Machine-learning estimates, not calculations

## Pm-3m ScAl3(110) on Fm-3m Ca(100)
surrogate r²SCAN+rVV10 results
work of separation W$_{sep}$: 1.83 J/m2

## orthorhombic Na$_{2}$PtO$_{2}$(011) with a monoclinic ScTaO$_{4}$(010) overlayer
surrogate r²SCAN+rVV10 results
work of separation W$_{sep}$: 1.15 J/m2

## P-6m2 NbN(10-10) on F-43m GaAs(110)
surrogate r²SCAN+rVV10 results
remark: this method failed a lab check: work of separation
work of separation W$_{sep}$: 0.6 J/m2

## rock-salt PaAs(100) with a hexagonal MnAs(10$\bar{1}$0) overlayer
surrogate r²SCAN+rVV10 results
work of separation W$_{sep}$: 1.49 J/m2

## hexagonal WC(10$\bar{1}$0) with a cubic LuMg(110) overlayer
surrogate r²SCAN+rVV10 results
work of separation W$_{sep}$: 4.05 J/m2

## tetragonal TeO$_{2}$(100) with a trigonal BeF$_{2}$(10$\bar{1}$0) overlayer
surrogate r²SCAN+rVV10 results
work of separation W$_{sep}$: 0.73 J/m2

## hexagonal Zr$_{5}$Al$_{3}$C(10$\bar{1}$0) with a tetragonal CuAu(110) overlayer
surrogate r²SCAN+rVV10 results
work of separation W$_{sep}$: 3.34 J/m2

## R-3m Ti5Al2C3(0001) on P63/mcm Zr5Si3(10-10)
surrogate r²SCAN+rVV10 results
work of separation W$_{sep}$: 4.05 J/m2

## Pm-3m MgPd(110) on C2/c NdB3O6(10-1)
surrogate r²SCAN+rVV10 results
remark: this method failed a lab check: work of separation
work of separation W$_{sep}$: 0.78 J/m2

## Pnma NiSi(001) on P63/mmc Mo2GaC(10-12)
surrogate r²SCAN+rVV10 results
work of separation W$_{sep}$: 2.99 J/m2

## cubic C(111) with an orthorhombic Cu$_{2}$SnTe$_{3}$(101) overlayer
surrogate r²SCAN+rVV10 results
remark: this method failed a lab check: work of separation
work of separation W$_{sep}$: 2.31 J/m2

## δ-UO$_{3}$(100) with a cubic TiN(100) overlayer
surrogate r²SCAN+rVV10 results
remark: this method failed a lab check: work of separation
work of separation W$_{sep}$: 1.23 J/m2

## tetragonal LaOBr(001) with a rhombohedral NiS(11$\bar{2}$0) overlayer
surrogate r²SCAN+rVV10 results
remark: this method failed a lab check: work of separation
work of separation W$_{sep}$: 0.26 J/m2

## hexagonal Zr(10$\bar{1}$1) with a rhombohedral Ti$_{5}$Al$_{2}$C$_{3}$(0001) overlayer
surrogate r²SCAN+rVV10 results
work of separation W$_{sep}$: 3.61 J/m2

## rock-salt ThP(100) with a cubic TaN(100) overlayer
surrogate r²SCAN+rVV10 results
work of separation W$_{sep}$: 1.42 J/m2

## monoclinic Gd$_{3}$BiO$_{3}$(100) with a hexagonal MoN(10$\bar{1}$0) overlayer
surrogate r²SCAN+rVV10 results
remark: this method failed a lab check: work of separation
work of separation W$_{sep}$: 2.1 J/m2

## Pd(111) on NiSi2(111) (fluorite structure)
surrogate r²SCAN+rVV10 results
remark: this method has passed no lab check, and failed one on pairs that react
work of separation W$_{sep}$: 4.16 J/m2

## Fm-3m Rb2Se(111) on R-3m YOF(0001)
surrogate r²SCAN+rVV10 results
work of separation W$_{sep}$: 0.17 J/m2

## rhombohedral Sb(01$\bar{1}$5) with a hexagonal Dy(0001) overlayer
surrogate r²SCAN+rVV10 results
work of separation W$_{sep}$: 1.95 J/m2

## CsCl-type ThTe(100) with a cubic HfRu(110) overlayer
surrogate r²SCAN+rVV10 results
work of separation W$_{sep}$: 3.42 J/m2

## trigonal Ti$_{2}$O(01$\bar{1}$1) with a TaN(10$\bar{1}$0) [P$\bar{6}$m2] overlayer
surrogate r²SCAN+rVV10 results
work of separation W$_{sep}$: 3.6 J/m2

## cubic MgSe$_{2}$(110) with a C49 ZrSi$_{2}$(010) overlayer
surrogate r²SCAN+rVV10 results
remark: this method failed a lab check: work of separation
work of separation W$_{sep}$: 2.44 J/m2

## Cmcm TiSi2(001) on Pnma Cr3C2(100)
surrogate r²SCAN+rVV10 results
work of separation W$_{sep}$: 4.21 J/m2

## hexagonal Sr(10$\bar{1}$0) with a cubic HoTl(110) overlayer
surrogate r²SCAN+rVV10 results
work of separation W$_{sep}$: 1.4 J/m2